Estimates for ideal, clean interfaces

1. hexagonal Si3N4(10-10)/PrBr3(10-10) stack: ML-predicted r2SCAN+rVV10 ideal work of separation 0.49 J/m^2